# Predictions of a model fitted to DFT for possibly hypothetical materials (not simulated directly)

Crystal & Space group & Functional & Result \\
\hline
KTlSiS3 & C2/m & ML-r²SCAN+rVV10 & predicted band gap E_g 2.59 eV \\
interface between CuZn(110) and Ta2O5(110) (B-type pentoxide type) & - & ML-r²SCAN+rVV10 with HSE06 band edges & electron barrier height 1.68 eV \\